Rough figures, taken from calculations and perturbed at random

Crystal  System  Theory  Distance of the +1/0 level below the conduction band [eV]
wurtzite GaN  C on N's site  approximate HSE06  3.07